Values estimated by a neural network for materials that may not exist (not calculations)

formula, symmetry, theory, Im ε_inter at ħω = 1.25 eV
CrAuAl2, Cmmm, ML-r2SCAN, 23.9